In place of calculations or measurements, all entries below give a machine-learned model's estimate of what the named method would yield. Some random noise has been added.

The relaxed work of separation obtained with surrogate r2SCAN+rVV10 for Sb(0001) on baddeleyite-type HfO2(-111) with an amount of Cl equivalent to 1.88 ML trapped beneath the film (remark: this method failed a lab check: a work of adhesion's change between two substrates) is 0.51 J/m2.
Method: surrogate r2SCAN+rVV10; property: impurity-modified work of separation; structure: Sn(100)/ε-TaN-type TaN(10-11) with 10.8 atoms/nm² of B between film and substrate (remark: this method has passed no lab check, and failed one on pairs that react); value: 1.4 J/m2.
Surrogate HSE06 predicts the pairwise binding energy for a pair of adjacent defects in α-Al2O3 comprising one As atom in place of a host O atom and the Cu interstitial (remark: all defects neutral) to be 5.16 eV.
The surrogate HSE06 value of the pair binding energy (neutral charge states, negative if unbound) for the Te-on-O substitution with the Sc monovacancy as its nearest neighbour in Sc2O3 is about 5.9 eV.
Question: For the Au(001)-on-lithium niobate-type LiTaO3(10-10) interface carrying a sheet density of 2.8e14 B atoms per cm² (remark: not checked against measurements), what is the interfacial work of separation in surrogate r2SCAN? Answer: 0.58 J/m2.
With exchange and correlation described by surrogate HSE06, the complex binding energy (sum of the two neutral formation energies minus that of the neutral pair) for the nearest-neighbour configuration of Sb at a site normally held by Ge and one Sr atom in place of a host Ge atom in Ge (Fd-3m) is about 1.76 eV.
For Rh(001) on baddeleyite-type HfO2(-111) with O at an areal density of 6.9 nm^-2 trapped beneath the film (remark: this method failed a lab check: a work of adhesion's change between two substrates), the film-substrate work of separation (including relaxation, with the impurity remaining on the surface where it is more stable) expected from surrogate r2SCAN+rVV10 is about 1.52 J/m².
Surrogate HSE06 predicts the neutral-state binding energy for Se at a site normally held by Si in the first coordination shell of the Se_Ge substitutional defect in SiGe, ordered as zinc blende (the real alloy is random) to be about 1.54 eV.
Here the pair stabilization energy (energy saved by combining two neutral defects into a neutral complex) for Sc at a site normally held by Hf directly beside interstitial B in polar orthorhombic HfO2 is given by surrogate HSE06 as 5.8 eV.
Within the surrogate HSE06 approximation, the binding energy for Zr on the Ga sublattice and a single O interstitial on neighbouring sites in GaN (P63mc) (remark: all defects neutral) takes the value 2.9 eV.
Checked the surrogate r2SCAN segregation energy (final minus initial energy as the dopant leaves the semiconductor interior for the best interface site) for the Hf2Au/Si(110) interface with interstitial Li (remark: an idealized interface) and got -1.4 eV.
Our surrogate r2SCAN+rVV10 estimate of the work of adhesion (energy per area to part the interface into relaxed surfaces, leaving the impurity where the energy is lower) for Al(111) on HfO2(101) (tetragonal zirconia structure) with a sheet density of 1.1e15 O atoms per cm² trapped beneath the film (remark: this method failed a lab check: a work of adhesion's change between two substrates) is 2.0 J/m².
